Estimated by a model fitted to DFT

Crystal	Space group	Case	Method	Remark	Result
monoclinic HfO2	P21/c	Mg on Hf's site next to interstitial vanadium (V, which isn't a vacancy)	estimated hybrid DFT (HSE06)	-	binding energy (positive if they attract) (Fermi level at the host's own trapped hole's level) 0.33 eV
4H-SiC	P6₃mc	pair made of a B-on-Si substitution and a Ru-on-C substitution (BSi–RuC)	surrogate hybrid DFT (HSE06)	-	binding energy (positive if they attract) (B_Si(-1) + Ru_C(+2) → B_Si–Ru_C(+1)) 2.58 eV
θ-Al₂O₃	-	pair made of a Ga-on-Al substitution and a Zn-on-Al substitution (GaAl–ZnAl)	surrogate hybrid DFT (HSE06)	shallow levels aren't counted	transition level above valence band (0/-1) 0.97 eV